Machine-learning estimates for known or invented materials (not calculations):

Crystal & Symmetry & Case & Theory & Remark & Result \\
\hline
CsCaVS4 & P2_1/m, monoclinic & temp. 300 K & ML-r²SCAN+rVV10 & - & phonon thermal conductivity of the isotopically pure crystal 0.71 W/(m K) \\
amorphous Ag51Te49 & - & - & ML-r²SCAN+rVV10 & a learned potential made the glass & ρ 7.25 g/cm³ \\
Sc7GaO12(21-1) surface & C2/c, monoclinic & from the bulk band edges & ML-DFT-r2SCAN & - & ionization energy 6.83 eV \\
GaCr2VO6 & R3, rhombohedral & temp. 300 K & ML-r²SCAN+U & - & phonon thermal conductivity of the isotopically pure crystal 16.0 W/(m K) \\